All results below come from a machine-learned surrogate that estimates what the named method would give; none is a calculation or measurement. Some random noise has been added.

In the estimated hybrid DFT (HSE06) description of substitutional phosphorus on the zinc site next to an interstitial platinum atom ($\mathrm{P_{Zn}}$–$\mathrm{Pt_{i}}$) in B4 ZnO, the association energy (neutral defects, isolated defects minus complex) is 1.8 eV.
If you need the binding energy (positive if they attract) (between neutral defects) for the As_{Zr}-Sc_{Hf} associate in HfZrO4 (Pc, ordered alloy), estimated hybrid DFT (HSE06) gives 4.6 eV.
The estimated hybrid DFT (HSE06) data give the E_bind (> 0 is attractive) for neutral pair from neutral constituents for interstitial tungsten next to interstitial chromium in CuAu-I ordered In0.5Ga0.5As (an ordered alloy) as 2.3 eV.
This section concerns the Ag (111)/Sr-ended orthorhombic perovskite-structured SrHfO₃ (010) interface after the addition of B impurities at 6.0e14 cm⁻² (remark: not checked against measurements), whose interfacial work of separation (both surfaces relaxed, impurity retained by the one that binds it more strongly) in estimated DFT (r2SCAN) is 1.5 J/m².
Estimated bulk-to-interface segregation energy for an interstitial B atom placed at the Mg (hcp)-on-Si (111) interface (remark: an idealized interface) (estimated DFT (r2SCAN)): -3.9 eV.
Note that the estimated DFT (r2SCAN) interfacial segregation energy for B at a site normally held by Ge at the boundary between Ge (111) and a film of ZrSi (remark: an idealized interface) is about -0.73 eV.
At the estimated DFT (r2SCAN) level, the best-site segregation energy (interface minus semiconductor interior) for the Sc_i defect at the plane of contact between Mo₃Ge and Si (001) (remark: an idealized interface) is -3.1 eV.
In the case of an interface holding 1.1e15 atoms/cm² of C between Cr (110) and bixbyite-structured Y₂O₃ (110) (remark: not checked against measurements), the relaxed film-substrate work of separation from estimated DFT (r2SCAN) is 1.15 J/m².
Within the estimated hybrid DFT (HSE06) approximation, the total binding energy for a vacancy decorated with two Zn and two Mg on adjacent substitutional sites in diamond-cubic germanium (Fd-3m) (remark: all defects neutral) takes the value 3.55 eV.
Modelling Pt at an interstitial site added to a cluster of four Zn substituted next to a vacancy in diamond cubic Si (Fd-3m) with estimated hybrid DFT (HSE06), one finds that the trapping energy (energy released when the neutral cluster binds one more neutral interstitial) is 2.2 eV.
When a substitutional aluminum impurity at the titanium site paired with interstitial scandium (Al_Ti–Sc_i) in anatase TiO2 (I41/amd) is treated with estimated hybrid DFT (HSE06), the pairing energy (neutral pair from neutral constituents, > 0 is attractive) is 3.88 eV.
